Estimates for ideal, clean interfaces

According to ML-r2SCAN+rVV10, cubic Ta(111) deposited on cubic LaCd(110) has a W_sep of 2.77 J m-2. At the ML-r2SCAN+rVV10 level, hexagonal NbAu2(10-11) deposited on monoclinic TaSe3(001) shows a W_sep of 1.42 J m-2. According to ML-r2SCAN+rVV10, hexagonal TaB2(0001) deposited on rhombohedral RbSmO2(10-14) (remark: this method failed a lab check: work of separation) has a W_sep of 1.31 J m-2. At the ML-r2SCAN+rVV10 level, Im-3m Nb(110) on P4mm BaTiO3(210) (remark: this method failed a lab check: work of separation) shows a W_sep of 2.29 J m-2. At the ML-r2SCAN+rVV10 level, tetragonal Ta2B(001) deposited on cubic CdS(110) (remark: this method failed a lab check: work of separation) shows a W_sep of 2.38 J m-2. According to ML-r2SCAN+rVV10, tetragonal Sn(110) deposited on cubic BAs(110) (remark: this method failed a lab check: work of separation) has a W_sep of 1.18 J m-2. At the ML-r2SCAN+rVV10 level, I4/mmm In(101) on C2/m Nb2Se(001) shows a W_sep of 1.02 J m-2. At the ML-r2SCAN+rVV10 level, cubic Ta(100) deposited on monoclinic Lu2Si2O7(110) (remark: this method failed a lab check: work of separation) shows a W_sep of 1.84 J m-2. At the ML-r2SCAN+rVV10 level, cubic Rh(110) deposited on cubic Mo(110) shows a W_sep of 5.39 J m-2. At the ML-r2SCAN+rVV10 level, hexagonal TaSi2(10-10) deposited on cubic CoGa(110) shows a W_sep of 3.17 J m-2. At the ML-r2SCAN+rVV10 level, hexagonal Cr2AlC(0001) deposited on cubic UO3(100) (remark: this method failed a lab check: work of separation) shows a W_sep of 2.04 J m-2. According to ML-r2SCAN+rVV10, F-43m InAs(110) on Fm-3m RbI(110) has a W_sep of 0.26 J m-2. At the ML-r2SCAN+rVV10 level, monoclinic Pd7Se2(001) deposited on cubic CaO(100) (remark: this method failed a lab check: work of separation) shows a W_sep of 0.91 J m-2. At the ML-r2SCAN+rVV10 level, tetragonal Mo2N(001) deposited on trigonal HfS2(0001) (remark: this method failed a lab check: work of separation) shows a W_sep of 1.44 J m-2. According to ML-r2SCAN+rVV10, hexagonal CoSn(0001) deposited on rhombohedral Pt3Te4(0001) has a W_sep of 1.54 J m-2. According to ML-r2SCAN+rVV10, Ni(001) deposited on B-terminated TaB2(0001) (remark: this method has passed no lab check, and failed one on pairs that react) has a W_sep of 4.69 J m-2. According to ML-r2SCAN+rVV10, tetragonal TiSb2(110) deposited on tetragonal SnF4(001) (remark: this method failed a lab check: work of separation) has a W_sep of 1.34 J m-2. According to ML-r2SCAN+rVV10, Au(001) deposited on WB(110) (remark: this method has passed no lab check, and failed one on pairs that react) has a W_sep of 2.55 J m-2. At the ML-r2SCAN+rVV10 level, trigonal Ni2In3(10-10) deposited on tetragonal TiAl3(001) shows a W_sep of 3.1 J m-2. At the ML-r2SCAN+rVV10 level, hexagonal Hf5Si3(0001) deposited on hexagonal BN(0001) (remark: this method failed a lab check: work of separation) shows a W_sep of 0.91 J m-2. At the ML-r2SCAN+rVV10 level, cubic LaRh2(100) deposited on rhombohedral Sb2Te3(0001) (remark: this method failed a lab check: work of separation) shows a W_sep of 1.81 J m-2. According to ML-r2SCAN+rVV10, Pmn21 WTe2(001) on P4/mbm Nb3Si2(110) has a W_sep of 1.36 J m-2. At the ML-r2SCAN+rVV10 level, Fd-3m LaRu2(100) on F-43m ZnSe(100) (remark: this method failed a lab check: work of separation) shows a W_sep of 2.29 J m-2. According to ML-r2SCAN+rVV10, Ca(111) deposited on YVO4(110) (remark: this method failed a lab check: a work of adhesion's change between two substrates) has a W_sep of 1.36 J m-2.